Product: PbV₂CaO₇ (P2₁/c, monoclinic)
ML-estimated atomic volume: 14.38 Å³
Thanks — so BeSm₂O₄ has an ML-estimated electronic dielectric constant of 3.90, right?
The room-temperature ML-estimated φ in Co₁.₄₄₅Zr₀.₂₅₅Sn is 4.29 eV.
Ta₃NaSe₂O₁₂ (room temperature) — ML-estimated volume per atom: 14.19 Å³
Subject: Pt₄GaNd ML-estimated Debye temperature
Hi, the value is 327 kelvins.
Cl₃In sample notes — ML-estimated E_g should be 7.1 electron volts.
The ML-estimated mean atomic volume associated with ZnLiF₃ is 10.4 Å³.
Bear in mind that CdIr (Pm-3m) has an ML-estimated Young modulus of 177 GPa.